Machine-learning estimates, not calculations

compound, functional, remark, separation work [J/m²]
film of Rh2P(100) (Fm-3m) on YAg(110) (Pm-3m), ML-estimated r2SCAN+rVV10, -, 4.06
film of Cu3Au(100) (Pm-3m) on La2Pd2O5(100) (P42/m), ML-estimated r2SCAN+rVV10, this method failed a lab check: work of separation, 1.39
film of ZnSnSb2(110) (I-42d) on MgH2(110) (P42/mnm), ML-estimated r2SCAN+rVV10, -, 0.72
film of CaTiO3(100) (Pnma) on LaCrO3(100) (Pnma), ML-estimated r2SCAN+rVV10, -, 3.03
film of PdHg(111) (P4/mmm) on TaGe2(0001) (P6222), ML-estimated r2SCAN+rVV10, -, 2.65
film of Hf5Ge3(10-10) (P63/mcm) on LaTaO4(100) (P21/c), ML-estimated r2SCAN+rVV10, this method failed a lab check: work of separation, 2.03
film of TaN(100) (Fm-3m) on C(0001) (P63/mmc), ML-estimated r2SCAN+rVV10, -, 0.54
F-43m GaSb(111)A on F-43m ZnTe(111)A, ML-estimated r2SCAN+rVV10, -, 0.9
film of Co(100) (Fm-3m) on V2AlC(10-10) (P63/mmc), ML-estimated r2SCAN+rVV10, -, 2.71
P42/mnm IrO2(100) on Fm-3m TaN(100), ML-estimated r2SCAN+rVV10, -, 4.44
film of RbGeI3(110) (Pm-3m) on ZnCr2O4(110) (Fd-3m), ML-estimated r2SCAN+rVV10, -, 0.67
Im-3m W(110) on P-421m BaTe3(001), ML-estimated r2SCAN+rVV10, this method failed a lab check: work of separation, 2.28
film of In(110) (I4/mmm) on Y6WO12(10-11) (R-3), ML-estimated r2SCAN+rVV10, this method failed a lab check: work of separation, 0.95
P41212 Ti5Si4(100) on Pm-3n Mo3Ge(111), ML-estimated r2SCAN+rVV10, -, 4.52
film of PrMg(110) (Pm-3m) on ZrGe2(010) (Cmcm), ML-estimated r2SCAN+rVV10, -, 2.62
film of Ta5B6(010) (Cmmm) on MoS2(0001) (R3m), ML-estimated r2SCAN+rVV10, this method failed a lab check: work of separation, 0.47